Si-B-P-O glass (cation ratio Si:B:P = 63:22:15) was studied in ML-r²SCAN with HSE06's shift (remark: a learned potential made the glass; this method failed a lab check), where its predicted Tauc gap energy ET equals 7.98 eV.
Within ML-HSE06 + spin-orbit coupling, the GaAsP (50% P)/In₀.₆₈₇₅Al₀.₁₂₅Ga₀.₁₈₇₅As heterojunction, (001) orientation, at the in-plane lattice constant of GaAs (remark: this method failed a lab check) is found to have a hole barrier from GaAs₀.₅P₀.₅ into In₀.₆₈₇₅Al₀.₁₂₅Ga₀.₁₈₇₅As of -0.32 eV.
Within ML-r²SCAN and r²SCAN+rVV10, trigonal SrAg₂Te₂ (P-3m1, trigonal) is found to have a static εr of 12.4.
Within ML-DFT-r2SCAN, monoclinic GdTaO₄ (C2/c, monoclinic) is found to have an effective mass of electrons of 1.96 m_0.
Within ML-DFT-r2SCAN, tetragonal MnFe₂GeN₄ (I-42m, tetragonal) is found to have a formation energy per atom of -0.25 eV atom⁻¹.
Within ML-r²SCAN0, triclinic SrMg₃(CO₃)₄ (P-1, triclinic) is found to have a static εr of 7.5.
Within ML-DFT-HSE06, the (110) surface of BaSe (F-43m) (from the bulk band edges) is found to have an IP of 5.17 eV.
orthorhombic Tl₅Re₂GeIBr₁₄ (Cmmm, orthorhombic) was studied in ML-r²SCAN+rVV10, where its bulk modulus K equals 18.9 GPa.
rhombohedral Ba₂BiSbO₆ (11-20) with a cubic zirconium nitride (100) overlayer was studied in ML-r²SCAN+rVV10 with HSE06 band edges (remark: this method failed a lab check), where its electron barrier height equals 0.61 eV.
orthorhombic Zr₃AuN (Cmcm, orthorhombic) was studied in ML-DFT-HSE06, where its predicted band gap Eg equals 0.00 eV.
Within ML-r²SCAN+rVV10, monoclinic K₂Zn₃(SeO₃)₄·2H₂O (C2/c, monoclinic) is found to have an effective mass of holes of 7.5 m_0.
orthorhombic NP₂S₆ (Pmn2₁, orthorhombic) was studied in ML-HSE06, on the structure from r²SCAN+U, where its ε∞ equals 4.76.
Within ML-DFT-r2SCAN, a pair of In_Sn and Sn_In antisite defects in cubic In₇SnO₁₂ (Pa-3, cubic) (charge: 0) is found to have a defect formation energy E_form of a closely spaced antisite pair of -0.54 eV.
MnTiV4O14 (R-3) was studied in ML-r²SCAN+U and HSE06, where its static εr equals 18.3.
Within ML-r²SCAN+rVV10, tantalum (110) on top of ε-TaN-structured tantalum nitride (11−20) (remark: this method failed a lab check) is found to have an ideal work of separation of 4.01 J m-2.
Within ML-DFT-r2SCAN, a dilute Si solute in Rh (Fm-3m) is found to have an E_sol relative to the pure solute element of -1.57 eV.
Within ML-r²SCAN+rVV10 with HSE06 band edges, titanium nitride (001) on top of boron oxide (01−11) is found to have an electron barrier height of 1.88 eV.
Within ML-DFT-HSE06, amorphous Ge4S9Se87 (remark: a learned potential made the glass) is found to have a predicted E_gap (excl. tail states) of 2.31 eV.
Within ML-DFT-r2SCAN, a pair of Si_Bi and Bi_Si antisite defects in monoclinic PbLaBi₃Si₃O₁₃ (Pc, monoclinic) (charge: 0) is found to have a defect formation energy E_form of a closely spaced antisite pair of 3.55 eV.
monoclinic Ti₆PdAl₃ (P2₁/m, monoclinic) was studied in ML-DFT-r2SCAN, where its unscreened plasma frequency equals 1.63 eV.
the InGaP (87.5% In)/Al₀.₁₈₇₅Ga₀.₈₁₂₅As₀.₅P₀.₅ heterojunction, (001) orientation, at the in-plane lattice constant of GaAs was studied in ML-HSE06 + spin-orbit coupling (remark: this method failed a lab check), where its hole barrier from In₀.₈₇₅Ga₀.₁₂₅P into Al₀.₁₈₇₅Ga₀.₈₁₂₅As₀.₅P₀.₅ equals -0.08 eV.
Within ML-r²SCAN+rVV10 with HSE06 band edges, cubic gallium arsenide (110) with a cubic ruthenium aluminide (100) overlayer, coincidence cell 3 (remark: this method failed a lab check) is found to have an electron barrier height of 0.76 eV.
orthorhombic Cs₅KRbLuF₁₀ (Cmcm, orthorhombic) (at a temperature of 300 K) was studied in ML-DFT-r2SCAN, where its lattice contribution to thermal conductivity in the isotopically pure limit equals 0.64 W/m·K.
Within ML-DFT-r2SCAN, a (110)-oriented surface of monoclinic Zn(OH)₂ (P2₁/c, monoclinic) is found to have an IP of 6.31 eV.
a gallium nitride channel with an amorphous Hf₀.₈Si₀.₂O₁.₂₂P₀.₅₂ dielectric was studied in ML-r²SCAN with hybrid band edges (remark: a learned potential made the glass; this method failed a lab check), where its conduction-band offset ΔEc (Hf₀.₈Si₀.₂O₁.₂₂P₀.₅₂ relative to GaN) equals 1.34 eV.
Within ML-DFT-r2SCAN, orthorhombic ScAu₅In₂ (Amm2, orthorhombic) is found to have a formation energy per atom of -0.41 eV atom⁻¹.
Ni2GaP (P21/c) was studied in ML-DFT-r2SCAN, where its formation energy per atom equals -0.48 eV atom⁻¹.
Al₄₀.₈Hf₂.₆O₃₆.₈N₁₉.₈ glass was studied in ML-r²SCAN+rVV10 (remark: a learned potential made the glass), where its Young's modulus E equals 187 GPa.
A (110)-oriented surface of monoclinic Al(SO₄)(OH) (C2/c, monoclinic) was studied in ML-DFT-r2SCAN, where its surface energy per unit area equals 0.57 J m-2.
Ti3V3Mo6O32 (P21) was studied in ML-r²SCAN+U, where its effective mass of holes equals 11.4 m_0.
monolayer GaTe on Pd(110) was studied in ML-r²SCAN+rVV10 with HSE06 band edges (remark: this method failed a lab check), where its electron barrier height equals 0.98 eV.
Within ML-DFT-r2SCAN, a (11-20)-oriented surface of trigonal ZnAlON (P3m1, trigonal) is found to have an IP of 5.73 eV.